{"compound": "NbLi₅O₅", "space_group": "C2/m", "system": "Cl replacing O", "method": "ML-r²SCAN with HSE06 band edges", "remark": "further charges may be stable", "transition level ε(0/+) measured from the VBM [eV]": 4.00}
{"compound": "CuYBaSe₃", "space_group": "Cmcm", "system": "N replacing Se", "method": "ML-HSE06 hybrid DFT", "remark": "further charges may be stable", "transition level ε(0/+) measured from the VBM [eV]": 0.01}